| Crystal | Symmetry | Functional | Hole mass [m₀] |
|---|---|---|---|
| Ac2Cl3I9In4K2 | Cc | ML-r²SCAN+rVV10 | 2.23 |
| CsH2N | P21/m | ML-r²SCAN+rVV10 | 2.17 |
| magnesium molybdate | P21/c | ML-r²SCAN+U | 6.1 |
| As2La3PSe6 | Fmmm | ML-r²SCAN+rVV10 | 0.64 |
| BeRb2Se2 | Ibam | ML-r²SCAN+rVV10 | 1.78 |
| K3Rb3Tm2Pa4O16 | P-1 | ML-DFT (r2SCAN) | 3.5 |
| KNa3Al20Tl4O34 | P3 | ML-DFT (r2SCAN) | 4.9 |
| C6O7Si8 | P-31m | ML-DFT (r2SCAN) | 1.17 |
| AlPSe4 | P-42c | ML-r²SCAN+rVV10 | 1.20 |
| Pt2Se4Zr | I41/a | ML-r²SCAN+rVV10 | 0.95 |
| BCd5F13 | P21/c | ML-r²SCAN+rVV10 | 8.8 |
| C9H10Y4O2 | P-1 | ML-r²SCAN+rVV10 | 2.99 |
| Ta2VN5 | Cmc21 | ML-DFT (r2SCAN) | 1.14 |
| Mg5Mn2O18P4 | C2 | ML-r²SCAN+U | 11.6 |
| Ac2Cl6I2Rb2Si | P21/c | ML-r²SCAN+rVV10 | 3.6 |
| Ba2Sn3Te15Th5 | P21/c | ML-r²SCAN+rVV10 | 1.00 |
| CsK2O5Pu | Immm | ML-DFT (r2SCAN) | 4.5 |
| V3(O2)F13 | P21/m | ML-r²SCAN+U | 24.4 |
| As2Cs2SrYb | P-4m2 | ML-r²SCAN+rVV10 | 31.7 |
| NbO6V3 | R3 | ML-r²SCAN+U | 4.5 |
| F8Fe2Ge | C2/m | ML-r²SCAN+rVV10 | 17.6 |
| CuNa3NbO12Ta3 | R3 | ML-DFT (r2SCAN) | 5.7 |
| Cr3InSe8Ti | R3m | ML-DFT (r2SCAN) | 2.36 |
| Ga4KO8Rb3 | P212121 | ML-DFT (r2SCAN) | 12.8 |